Machine-learning estimates, not calculations

ML-estimated r²SCAN+rVV10 run on Pm-3m ZrIr₃ (100) grown on Pnma dinickel silicide (001) finished: work of separation = 4.82 J/m2
ML-estimated r²SCAN+rVV10 run on 4H silicon carbide (0001)B grown on F-43m gallium antimonide (110) finished: work of separation = 1.67 J/m2
ML-estimated r²SCAN+rVV10 run on Pm-3m PbTiO3(100) on Pmc21 AlInN2(100) [wurtzite (11-20)] finished: work of separation = 2.81 J/m2
ML-estimated r²SCAN+rVV10 run on P-42₁c Pd₄Se (100) grown on Pm-3m TbZn (110) finished: work of separation = 3.69 J/m2
ML-estimated r²SCAN+rVV10 run on Fm-3m gold (100) grown on P4/nmm TaMoN (001) finished: work of separation = 1.85 J/m2
ML-estimated r²SCAN+rVV10 run on Pm-3m HoTl (100) grown on I4/mmm Y₂BiO₂ (101) finished: work of separation = 2.26 J/m2
ML-estimated r²SCAN+rVV10 run on P6₃/mmc copper scandium oxide (11-20) grown on Fm-3m cadmium fluoride (110) finished: work of separation = 1.64 J/m2
ML-estimated r²SCAN+rVV10 run on I4/mcm W2B(001) on Fm-3m Mg2Si(111) (remark: this method failed a lab check: work of separation) finished: work of separation = 2.48 J/m2
ML-estimated r²SCAN+rVV10 run on P41212 Ti5Si4(100) on R-3m NaLuS2(0001) (remark: this method failed a lab check: work of separation) finished: work of separation = 0.67 J/m2
ML-estimated r²SCAN+rVV10 run on Cmcm hafnium digermanide (021) grown on P-6m2 molybdenum monocarbide (10-10) finished: work of separation = 2.62 J/m2
ML-estimated r²SCAN+rVV10 run on P4/nmm CuMnAs (100) grown on Cmc2₁ Mg₂PN₃ (100) (remark: this method failed a lab check: work of separation) finished: work of separation = 1.16 J/m2
ML-estimated r²SCAN+rVV10 run on Pm-3m LaPb₃ (111) grown on Fm-3m iridium (111) finished: work of separation = 3.14 J/m2
ML-estimated r²SCAN+rVV10 run on P6₃/mmc vanadium aluminum carbide (0001) grown on I4/mcm copper dialuminide (110) finished: work of separation = 4.67 J/m2
ML-estimated r²SCAN+rVV10 run on Pm-3m NiAl(110) on R-3m MoB2(10-11) finished: work of separation = 4.04 J/m2
ML-estimated r²SCAN+rVV10 run on P6₃/mmc rhenium (10-10) grown on P6₃/mmc thulium (0001) finished: work of separation = 4.06 J/m2
ML-estimated r²SCAN+rVV10 run on P6/mmm ZrB2(11-20) on Pm-3m LaCd(110) finished: work of separation = 2.76 J/m2
ML-estimated r²SCAN+rVV10 run on Ni(001) on VC(110) (rock salt structure) (remark: this method has passed no lab check, and failed one on pairs that react) finished: work of separation = 4.82 J/m2
ML-estimated r²SCAN+rVV10 run on P6₃/mmc nickel antimonide (10-10) grown on P-3m1 CaMg₂As₂ (0001) (remark: this method failed a lab check: work of separation) finished: work of separation = 0.85 J/m2
ML-estimated r²SCAN+rVV10 run on R-3m RbLaO₂ (10-14) grown on I4₁/a strontium molybdate (001) finished: work of separation = 0.69 J/m2
ML-estimated r²SCAN+rVV10 run on P4₂/mnm V₈N (100) grown on P6₃/mmc SrCuAs (11-20) (remark: this method failed a lab check: work of separation) finished: work of separation = 2.52 J/m2
ML-estimated r²SCAN+rVV10 run on Fd-3m LaNi2(111) on P6222 TaGe2(0001) finished: work of separation = 2.71 J/m2
ML-estimated r²SCAN+rVV10 run on Cmcm TiSi2(021) on P63/mmc Ti2GaN(0001) finished: work of separation = 4.08 J/m2
ML-estimated r²SCAN+rVV10 run on P4/nmm indium bismuthide (001) grown on Pm-3m barium zirconate (100) (remark: this method failed a lab check: work of separation) finished: work of separation = 0.43 J/m2
ML-estimated r²SCAN+rVV10 run on I-4 Zr₃Te (110) grown on Fm-3m praseodymium dihydride (110) finished: work of separation = 2.05 J/m2
ML-estimated r²SCAN+rVV10 run on P4₂/mnm tin dioxide (100) grown on P4₂/mnm titanium dioxide (100) finished: work of separation = 0.62 J/m2
ML-estimated r²SCAN+rVV10 run on Pm-3m TbZn(110) on P21/m TaSe3(10-2) finished: work of separation = 1.86 J/m2
ML-estimated r²SCAN+rVV10 run on Cu(111) on Mo-ended Mo3Si(001) (A15 structure) (remark: this method has passed no lab check, and failed one on pairs that react) finished: work of separation = 3.07 J/m2
ML-estimated r²SCAN+rVV10 run on P4/mmm Ba₂Nb₅O₉ (001) grown on I4/mcm diiron boride (101) finished: work of separation = 2.26 J/m2
ML-estimated r²SCAN+rVV10 run on P6322 Ni3N(0001) on Fm-3m LiBr(100) (remark: this method failed a lab check: work of separation) finished: work of separation = 0.7 J/m2
ML-estimated r²SCAN+rVV10 run on P6₃/mmc zirconium (0001) grown on P-3m1 lanthanum oxide (0001) (remark: this method failed a lab check: work of separation) finished: work of separation = 1.75 J/m2
ML-estimated r²SCAN+rVV10 run on Im-3m niobium (110) grown on P-3m1 titanium ditelluride (0001) finished: work of separation = 1.87 J/m2
ML-estimated r²SCAN+rVV10 run on P-62m TaN(10-11) on Pm-3m MgPd(110) finished: work of separation = 2.36 J/m2